Q: What does an ML model of the study of a defect (r2SCAN, against HSE06's band edges) give for hafnium-site chromium in HfO₂ (hafnium(IV) oxide) (Pnma) (remark: further charges may be stable)?
A: The ΔHf of the defect at EF = E_VBM + Eg/2 in its most favorable growth limit is 1.54 eV.

Task: estimate the ML-r2SCAN with HSE06 band edges result for Ba vacancy in Ba2VN3 (C2/c) (in the growth that favours it most) (remark: further charges may be stable).
Answer: formation energy with the Fermi level at midgap 2.25 eV

Q: What does an ML model of the study of a defect (r2SCAN, against HSE06's band edges, with one trapped carrier's self-interaction removed) give for neodymium-site gadolinium in Nd₂Al₄O₉ (neodymium aluminum oxide) (Pbam) (remark: further charges may be stable)?
A: The ΔHf of the defect at EF = E_VBM + Eg/2 in its most favorable growth limit is -0.09 eV.

Q: What does ML-r2SCAN+rVV10 with HSE06 band edges give for a vacancy on the lanthanum sublattice in La₃CuHgSe₇ (lanthanum copper mercury selenide) (P6₃) (at the chemical potential limit most favorable to the defect) (remark: further charges may be stable)?
A: The formation energy with the Fermi level at midgap is 1.85 eV.

Task: estimate the ML-r2SCAN+rVV10 with HSE06 band edges result for a bismuth antisite on the aluminum site in BiAlTe₃ (bismuth aluminum telluride) (P2/m) (at the chemical potential limit most favorable to the defect) (remark: further charges may be stable).
Answer: formation energy with the Fermi level at midgap 0.23 eV

Task: estimate the ML-r2SCAN with HSE06 band edges result for N on Si's site in Bi2Si3O9 (P63/m) (in the growth that favours it most) (remark: further charges may be stable).
Answer: formation energy with the Fermi level at midgap 5.30 eV

Task: estimate the ML-r2SCAN with HSE06 band edges result for the hydrogen interstitial in Ag₃PSe₄ (I4̄2m) (at the chemical potential limit most favorable to the defect) (remark: further charges may be stable).
Answer: formation energy with the Fermi level at midgap 1.40 eV

Task: estimate the ML-r2SCAN+rVV10 with HSE06 band edges result for magnesium-site aluminum in MgHgCd₂S₄ (magnesium mercury cadmium sulfide) (I4̄2m) (at the chemical potential limit most favorable to the defect) (remark: further charges may be stable).
Answer: formation energy with the Fermi level at midgap -0.43 eV

Q: What does ML-r2SCAN with HSE06 band edges give for a vacancy on the silicon sublattice in Cu₂SiSnCl₄ (I4̄) (at the chemical potential limit most favorable to the defect) (remark: further charges may be stable)?
A: The formation energy with the Fermi level at midgap is 1.59 eV.

Q: What does ML-r2SCAN with HSE06 band edges give for Zn on Bi's site in LaBiCu2O2Se2 (P4mm) (in the growth that favours it most) (remark: further charges may be stable)?
A: The formation energy with the Fermi level at midgap is 1.18 eV.

Task: estimate the ML-r2SCAN+rVV10 with HSE06 band edges result for a tellurium antisite on the bismuth site in NaBiTe₂ (sodium bismuth telluride) (I4₁/amd) (at the chemical potential limit most favorable to the defect) (remark: further charges may be stable).
Answer: formation energy with the Fermi level at midgap 0.82 eV

Task: estimate the ML-r2SCAN with HSE06 band edges result for the iridium interstitial in BaCu₂SiTe₄ (I4̄2m) (at the chemical potential limit most favorable to the defect) (remark: further charges may be stable).
Answer: formation energy with the Fermi level at midgap 2.72 eV

Task: estimate the ML-r2SCAN+rVV10 with HSE06 band edges result for a vacancy on the aluminum sublattice in MgAl₂TeSe₃ (Cm) (at the chemical potential limit most favorable to the defect) (remark: further charges may be stable).
Answer: formation energy with the Fermi level at midgap 1.53 eV

Task: estimate the ML-r2SCAN with HSE06 band edges result for magnesium-site aluminum in CuMg₂GaSe₄ (copper magnesium gallium selenide) (I4̄2m) (at the chemical potential limit most favorable to the defect) (remark: further charges may be stable).
Answer: formation energy with the Fermi level at midgap 0.07 eV

Task: estimate the ML-r2SCAN with HSE06 band edges result for lanthanum-site zirconium in LaCuTeS (P2₁/c) (at the chemical potential limit most favorable to the defect) (remark: further charges may be stable).
Answer: formation energy with the Fermi level at midgap 1.22 eV

Q: What does ML-r2SCAN with HSE06 band edges give for Ra on Sr's site in Ra2SrTeO6 (Fm-3m) (in the growth that favours it most) (remark: further charges may be stable)?
A: The formation energy with the Fermi level at midgap is 0.82 eV.